# Predictions of a model fitted to DFT for real and hypothetical materials

1. monoclinic SrC2O2N2 in Cc, #9, nitrogen vacancy hopping, ion charge: 2, path: the easiest: ML-HSE06 on a learned potential's paths migration barrier Em 1.11 eV
2. monoclinic Li2NiIn2O5 in C2/c, #15, lithium vacancy hopping, ion charge: 2, path: the easiest: ML-r2SCAN on a learned potential's paths migration barrier Em 0.65 eV
3. tetragonal TlGaTe2 in I4/mcm, #140, gallium vacancy hopping, ion charge: 2, path: the easiest: ML-r2SCAN+rVV10 on a learned potential's paths migration barrier Em 1.03 eV
4. tetragonal Zr4AgSe2 in I4/mmm, #139, selenium vacancy hopping, path: the easiest: ML-r2SCAN on a learned potential's paths migration barrier Em 1.69 eV
5. orthorhombic SiP2S in Pmmn, #59, sulfur vacancy hopping, path: the easiest: ML-r2SCAN+rVV10 on a learned potential's paths migration barrier Em 1.08 eV
6. cubic HfCo in Pm-3m, #221, migration of the cobalt interstitial, path: the easiest: ML-r2SCAN on a learned potential's paths migration barrier Em 0.53 eV
7. SrCaCd2O4 in Cmmm, Ca migration by the vacancy mechanism, charge: 2, path: the easiest: ML-HSE06 on a learned potential's paths migration barrier Em 2.07 eV
8. orthorhombic LaNdO3 in Ibca, #73, oxygen vacancy hopping, ion charge: -2, path: the easiest: ML-r2SCAN on a learned potential's paths migration barrier Em 0.77 eV
9. hexagonal Ti3AlC2 in P63/mmc, #194, aluminum vacancy hopping, path: the easiest: ML-r2SCAN on a learned potential's paths migration barrier Em 0.84 eV
10. tetragonal Pt2HfO6 in P42/mnm, #136, oxygen vacancy hopping, ion charge: -2, path: the easiest: ML-r2SCAN on a learned potential's paths migration barrier Em 1.73 eV
11. YInO3 in Pnma, Y migration by the vacancy mechanism, charge: 3, path: the easiest: ML-HSE06 on a learned potential's paths migration barrier Em 2.78 eV
12. orthorhombic BaNi2Fe(PO4)3 in Imma, #74, migration of the barium interstitial, ion charge: 2, path: the easiest: ML-r2SCAN+U on a learned potential's paths migration barrier Em 1.11 eV